ML-r2SCAN predicts that Ca$_{2}$Hf$_{3}$Bi$_{2}$N$_{3}$ (space group R3m) has a bulk modulus K of 93 GPa.